# ML estimates for real and hypothetical materials (not simulated directly)

1. Zn4Pd3Pt3O16 (P-1), at 300 K: ML-r2SCAN phonon thermal diffusivity 5.0 mm²/s
2. Ba2MgIn2GeTe3F6 (C2/c), at 300 K: ML-r2SCAN phonon thermal diffusivity 0.56 mm²/s
3. triclinic DyAlS₃ (P-1), T = 300 K: ML-r2SCAN phonon thermal diffusivity 1.05 mm²/s
4. triclinic CaCr₂O₅ (P-1), T = 300 K: ML-r2SCAN phonon thermal diffusivity 3.17 mm²/s
5. LiZnGa3As4 (P-42m), at 300 K: ML-r2SCAN phonon thermal diffusivity 8.2 mm²/s
6. monoclinic Be₂Ge₂AsSb₃ (C2), T = 300 K: ML-r2SCAN phonon thermal diffusivity 23.6 mm²/s
7. Ag2CdSiS4 (Pmm2), at 300 K: ML-r2SCAN phonon thermal diffusivity 0.41 mm²/s
8. RbSiF5 (C2/c), at 300 K: ML-r2SCAN phonon thermal diffusivity 0.73 mm²/s
9. monoclinic Gd₂O₂(SeO₄) (C2/c), T = 300 K: ML-r2SCAN phonon thermal diffusivity 1.56 mm²/s
10. orthorhombic CrTa₂O₅N (Cmcm), T = 300 K: ML-r2SCAN+U phonon thermal diffusivity 6.0 mm²/s
11. orthorhombic Pr₂US₅ (Pnma), T = 300 K: ML-r2SCAN phonon thermal diffusivity 1.42 mm²/s
12. monoclinic Cr₂P₃TeO₁₂ (Cc), T = 300 K: ML-r2SCAN+U phonon thermal diffusivity 1.80 mm²/s